A fitted model's guesses (not simulated directly).

Q: What does ML-r²SCAN+rVV10 give for 1L-Bi₂Se₃ on an iridium ditelluride electrode?
A: The unrelaxed W_sep is 0.29 J/m².

Q: What does ML-r²SCAN+rVV10 give for 1L-PdSe₂ on a niobium nitride (100) electrode?
A: The unrelaxed W_sep is 2.61 J/m².

Task: estimate the ML-r²SCAN+rVV10 result for 1L-ZrNCl on a rhodium (100) electrode.
Answer: unrelaxed W_sep 0.54 J/m²

Q: What does ML-r²SCAN+rVV10 give for 1L-PtSe₂ on a rhenium (10-10) electrode?
A: The unrelaxed W_sep is 3.55 J/m².

Q: What does ML-r²SCAN+rVV10 give for 1L-WSSe (S side down) on a zirconium carbide (100) electrode?
A: The unrelaxed W_sep is 0.54 J/m².

Task: estimate the ML-r²SCAN+rVV10 result for monolayer PdSe2 on TiTe2.
Answer: unrelaxed W_sep 0.27 J/m²

Q: What does ML-r²SCAN+rVV10 give for monolayer MoSi2N4 on RuAl(110)?
A: The unrelaxed W_sep is 0.42 J/m².

Task: estimate the ML-r²SCAN+rVV10 result for 1L-α-In₂Se₃ (octahedral indium down) on a dicalcium nitride electrode.
Answer: unrelaxed W_sep 2.81 J/m²

Q: What does ML-r²SCAN+rVV10 give for 1L-MoSi₂N₄ on an AuIn₂ (111) electrode?
A: The unrelaxed W_sep is 0.29 J/m².

Q: What does ML-r²SCAN+rVV10 give for monolayer MoS2 on IrTe2?
A: The unrelaxed W_sep is 0.30 J/m².

Task: estimate the ML-r²SCAN+rVV10 result for 1L-GaTe on an arsenic (01-12) electrode.
Answer: unrelaxed W_sep 0.28 J/m²

Q: What does ML-r²SCAN+rVV10 give for 1L-PtS₂ on a Ti₃C₂Cl₂ electrode?
A: The unrelaxed W_sep is 0.23 J/m².

Q: What does ML-r²SCAN+rVV10 give for 1L-PdSe₂ on a niobium carbide (100) electrode?
A: The unrelaxed W_sep is 1.24 J/m².

Q: What does ML-r²SCAN+rVV10 give for 1L-α-In₂Se₃ (tetrahedral indium down) on a tantalum diselenide electrode?
A: The unrelaxed W_sep is 0.24 J/m².

Q: What does ML-r²SCAN+rVV10 give for 1L-ZrSe₃ on a zirconium (0001) electrode?
A: The unrelaxed W_sep is 4.64 J/m².

Q: What does ML-r²SCAN+rVV10 give for monolayer BiOBr on graphite?
A: The unrelaxed W_sep is 0.26 J/m².

Q: What does ML-r²SCAN+rVV10 give for 1L-InSe on a ruthenium (10-11) electrode?
A: The unrelaxed W_sep is 3.56 J/m².

Q: What does ML-r²SCAN+rVV10 give for monolayer HfS2 on As(01-12)?
A: The unrelaxed W_sep is 0.34 J/m².

Q: What does ML-r²SCAN+rVV10 give for monolayer PtSe2 on TaC(100)?
A: The unrelaxed W_sep is 1.10 J/m².

Task: estimate the ML-r²SCAN+rVV10 result for monolayer WSi2N4 on TaN(100).
Answer: unrelaxed W_sep 0.76 J/m²

Q: What does ML-r²SCAN+rVV10 give for 1L-Bi₂Se₃ on a zirconium (0001) electrode?
A: The unrelaxed W_sep is 5.38 J/m².

Q: What does ML-r²SCAN+rVV10 give for 1L-GaTe on a nickel disilicide (111) electrode?
A: The unrelaxed W_sep is 0.31 J/m².

Q: What does ML-r²SCAN+rVV10 give for 1L-MoSSe (Se side down) on a Ta₂Se electrode?
A: The unrelaxed W_sep is 0.34 J/m².

Task: estimate the ML-r²SCAN+rVV10 result for 1L-InSe on a rhenium (10-10) electrode.
Answer: unrelaxed W_sep 4.04 J/m²